Source of all values: a machine-learned model estimating the named method's output, not calculations or measurements. Some random noise has been added.

If surrogate HSE06 is used for the Ca_W substitutional defect and Bi occupying one S site side by side in WS2 (P63/mmc), the resulting pair binding strength (energy by which the neutral pair lies below its separate neutral constituents) is 0.3 eV.
In surrogate r2SCAN+rVV10, the film-substrate work of separation (including relaxation, with the impurity remaining on the surface where it is more stable) associated with the Os(0001)/B-type pentoxide-type Nb2O5(111) stack with H at 4.0 atoms per nm² between the layers (remark: this method failed a lab check: a work of adhesion's change between two substrates) is about 1.8 J/m2.
The entry for the nearest-neighbour configuration of a single Zn interstitial and Sc occupying one W site in WS2 (P63/mmc) records the surrogate HSE06 neutral complex binding energy as 2.03 eV.
We report the surrogate HSE06 neutral binding energy (referenced to the two isolated neutral defects, positive if pairing is favoured) for the nearest-neighbour pair of a single S atom replacing O and the Ga_Si substitutional defect in SiO2 as 1.77 eV.
For the Zr interstitial at the NiGe/Si(001) interface (remark: an idealized interface), the surrogate r2SCAN dopant segregation energy is about -2.41 eV.
What does surrogate HSE06 give for the incremental interstitial binding energy of an interstitial Al atom bound to a dopant-vacancy complex of composition N4V in Ge (Fd-3m) (remark: all defects neutral)? about 2.4 eV.
The entry for an overlayer of Au(111) on TiSi2(001) (C49 structure) with 11.8 atoms of H per square nanometre at the buried interface (remark: not checked against measurements) records the surrogate r2SCAN relaxed interfacial work of separation as 0.8 J/m2.
Our surrogate r2SCAN estimate of the interface segregation energy (referenced to the dopant inside the semiconductor, negative if the best interface site attracts it) for a substitutional Mg atom at the interface between MoAl5 and Ge(111) (remark: an idealized interface) is -1.74 eV.
For Ge substituting for Si at the interface that Si(001) forms with ScAs (remark: an idealized interface), the surrogate r2SCAN segregation energy (minimum dopant energy over interface sites minus its energy within the semiconductor) is about 0.08 eV.
We report the surrogate r2SCAN interface segregation energy (referenced to the dopant inside the semiconductor, negative if the best interface site attracts it) for an extra Li atom between lattice sites at the plane of contact between Ni and Si(001) (remark: an idealized interface) as about -1.2 eV.
In the surrogate HSE06 description of the Cr interstitial and substitutional Cl on the O site in adjacent positions in the rutile TiO2 lattice, the defect-pair binding energy (all species neutral, positive for attraction) is -0.56 eV.
Going by surrogate r2SCAN+rVV10, the relaxed work of separation for Li(110) on AlN(11-20) (wurtzite structure) with 11.2 N atoms per square nanometre between them (remark: this method failed its lab check) should be 0.43 J/m2.
Modelling a substitutional Sb atom sitting between the In film and the Ge(111) surface (remark: an idealized interface) with surrogate r2SCAN, one finds that the interfacial segregation energy is about -1.26 eV.
Result for one Li atom in an interstitial position at the buried interface of VIr (relaxed from COD 2310206)-covered Si(111) (remark: an idealized interface), surrogate r2SCAN level, segregation energy (dopant energy at the best interface site minus that inside the semiconductor): -1.04 eV.
